Estimates for ideal, clean interfaces

[ML-estimated r2SCAN+rVV10] MAX-phase Ti2GaN(0001) on a hexagonal tungsten disulfide (0001) substrate (remark: this method failed a lab check: work of separation): work of separation = 1.77 J/m^2
[ML-estimated r2SCAN+rVV10] B2 TbZn(111) on a hexagonal Ta5N6(0001) substrate: work of separation = 3.73 J/m^2
[ML-estimated r2SCAN+rVV10] cuprite cuprous oxide (111) on a hexagonal sodium antimonide (0001) substrate: work of separation = 1.09 J/m^2
[ML-estimated r2SCAN+rVV10] titanium disilicide (010) (Fddd) on a tetragonal silver gallium selenide (110) substrate (remark: this method failed a lab check: work of separation): work of separation = 1.26 J/m^2
[ML-estimated r2SCAN+rVV10] cubic cobalt aluminide (110) on a tetragonal InGaP2(112) [zincblende (110)] substrate (remark: this method failed a lab check: work of separation): work of separation = 2.09 J/m^2
[ML-estimated r2SCAN+rVV10] Fm-3m Co(100) on P4/nmm NdSF(001) (remark: this method failed a lab check: work of separation): work of separation = 1.84 J/m^2
[ML-estimated r2SCAN+rVV10] rhombohedral titanium(III) oxide (11-20) on a hexagonal titanium(0001) substrate: work of separation = 3.5 J/m^2
[ML-estimated r2SCAN+rVV10] P63cm GdInO3(10-10) on F-43m ScPtSb(100): work of separation = 1.86 J/m^2
[ML-estimated r2SCAN+rVV10] tetragonal NbPd3(001) on a hexagonal magnesium(0001) substrate: work of separation = 3.03 J/m^2
[ML-estimated r2SCAN+rVV10] hexagonal thulium(10-10) on a CsCl-type HoRh(110) substrate: work of separation = 2.64 J/m^2
[ML-estimated r2SCAN+rVV10] Fm-3m LaMg3(110) on P4/mbm Nb3B2(110): work of separation = 3.32 J/m^2
[ML-estimated r2SCAN+rVV10] cubic FeCo(110) on a trigonal lanthanum oxide (0001) substrate (remark: this method failed a lab check: work of separation): work of separation = 1.27 J/m^2
[ML-estimated r2SCAN+rVV10] orthorhombic Ta5B6(010) on a cubic sodium bromide (100) substrate (remark: this method failed a lab check: work of separation): work of separation = 0.37 J/m^2
[ML-estimated r2SCAN+rVV10] orthorhombic PtGeSe(010) on a tetragonal Ba3In2O6(001) substrate: work of separation = 0.45 J/m^2
[ML-estimated r2SCAN+rVV10] cubic copper niobium selenide (100) on a tetragonal AlInP2(001) [zincblende (100)] substrate: work of separation = 1.13 J/m^2
[ML-estimated r2SCAN+rVV10] Im-3m Nb(110) on P63/mmc Nd(0001): work of separation = 2.87 J/m^2
[ML-estimated r2SCAN+rVV10] rhombohedral Zr3O(0001) on a tetragonal pentaniobium trisilicide (101) substrate: work of separation = 4.08 J/m^2
[ML-estimated r2SCAN+rVV10] tetragonal FeNi(001) on a tetragonal tin(IV) fluoride (001) substrate (remark: this method failed a lab check: work of separation): work of separation = 1.73 J/m^2
[ML-estimated r2SCAN+rVV10] orthorhombic perovskite barium metaplumbate (100) on a brownmillerite dicalcium aluminate (010) substrate: work of separation = 1.79 J/m^2
[ML-estimated r2SCAN+rVV10] Fd-3m ZrW2(110) on Fd-3m PrPt2(110): work of separation = 4.99 J/m^2
[ML-estimated r2SCAN+rVV10] body-centered cubic tantalum(100) on a MAX-phase Zr2InN(0001) substrate: work of separation = 3.56 J/m^2
[ML-estimated r2SCAN+rVV10] hexagonal beryllium(10-11) on a cubic Pd13Te3(100) substrate: work of separation = 3.66 J/m^2
[ML-estimated r2SCAN+rVV10] Amm2 KNbO3(100) on F-43m InP(100): work of separation = 0.71 J/m^2
[ML-estimated r2SCAN+rVV10] orthorhombic dimolybdenum carbide (101) on an orthorhombic SrGd2O4(100) substrate (remark: this method failed a lab check: work of separation): work of separation = 1.55 J/m^2